Rough figures, taken from calculations and perturbed at random

alpha-quartz SiO2, Zr_Si-O_i complex / approximate HSE06 / binding energy (positive if they attract) (Fermi level at mid-gap): 0.68 eV